{"compound": "Ru3SeS5", "space_group": "P21", "method": "ML-r2SCAN", "density of states effective mass for electrons [m_0]": 0.70}
{"compound": "Pb2AsF8", "space_group": "C2/m", "method": "ML-r2SCAN", "density of states effective mass for electrons [m_0]": 5.2}
{"compound": "orthorhombic Ag4 In1 S8 Sc3", "space_group": "Pmma", "method": "ML-r2SCAN", "density of states effective mass for electrons [m_0]": 0.77}
{"compound": "RaBe2Si2O7", "space_group": "Pmn21", "method": "ML-r2SCAN", "density of states effective mass for electrons [m_0]": 0.44}
{"compound": "tetragonal Ba1 La1 Li1 Se2 Te1", "space_group": "P4_2/nnm", "method": "ML-r2SCAN+rVV10", "density of states effective mass for electrons [m_0]": 0.69}
{"compound": "trigonal Br2 Cu3 H6 O6 Zn1", "space_group": "P-3m1", "method": "ML-r2SCAN+rVV10", "density of states effective mass for electrons [m_0]": 12.6}
{"compound": "EuCs2WF8", "space_group": "C2/m", "method": "ML-r2SCAN+U", "density of states effective mass for electrons [m_0]": 8.2}
{"compound": "monoclinic Cs1 I1 O6 Ti1", "space_group": "Cm", "method": "ML-r2SCAN", "density of states effective mass for electrons [m_0]": 1.37}
{"compound": "FrP2", "space_group": "C2221", "method": "ML-r2SCAN+rVV10", "density of states effective mass for electrons [m_0]": 0.95}
{"compound": "monoclinic Cl2 F4 Ge2 Zr1", "space_group": "C2/m", "method": "ML-r2SCAN+rVV10", "density of states effective mass for electrons [m_0]": 2.9}
{"compound": "Li2GaMoO4", "space_group": "P2/c", "method": "ML-r2SCAN+U", "density of states effective mass for electrons [m_0]": 0.53}
{"compound": "orthorhombic N2 Nb1 O1 Y1", "space_group": "Pmc2_1", "method": "ML-r2SCAN", "density of states effective mass for electrons [m_0]": 1.80}
{"compound": "monoclinic Br2 Cl1 Co3 P1", "space_group": "Pm", "method": "ML-r2SCAN+rVV10", "density of states effective mass for electrons [m_0]": 5.6}
{"compound": "orthorhombic Fe1 Mg1 O6 Pt2", "space_group": "Cmmm", "method": "ML-r2SCAN+U", "density of states effective mass for electrons [m_0]": 3.8}
{"compound": "rhombohedral Cl1 F2 Sc1", "space_group": "R-3m", "method": "ML-r2SCAN+rVV10", "density of states effective mass for electrons [m_0]": 8.7}
{"compound": "monoclinic Fe4 O24 P6 Sr3", "space_group": "C2/m", "method": "ML-r2SCAN+U", "density of states effective mass for electrons [m_0]": 21.1}
{"compound": "monoclinic Al1 F5 Mn1", "space_group": "C2/c", "method": "ML-r2SCAN+U", "density of states effective mass for electrons [m_0]": 0.60}
{"compound": "rhombohedral F3 Na1 Ni1", "space_group": "R3c", "method": "ML-r2SCAN", "density of states effective mass for electrons [m_0]": 12.8}
{"compound": "monoclinic Br3 H7 N3 O1 S1", "space_group": "Cc", "method": "ML-r2SCAN+rVV10", "density of states effective mass for electrons [m_0]": 3.5}
{"compound": "Ni3NbO6", "space_group": "P-1", "method": "ML-r2SCAN+U", "density of states effective mass for electrons [m_0]": 4.4}
{"compound": "orthorhombic ordered Ba0.5Sr0.5CaMgAs2", "space_group": "Cmc2_1", "method": "ML-r2SCAN+rVV10", "density of states effective mass for electrons [m_0]": 0.47}
{"compound": "AgNbO3", "space_group": "Pmc21", "method": "ML-r2SCAN", "density of states effective mass for electrons [m_0]": 2.15}
{"compound": "CuBeMo2O8", "space_group": "P1", "method": "ML-r2SCAN", "density of states effective mass for electrons [m_0]": 12.6}
{"compound": "tetragonal Bi2 Ca1 Cs2 Mg1", "space_group": "P-4m2", "method": "ML-r2SCAN+rVV10", "density of states effective mass for electrons [m_0]": 0.139}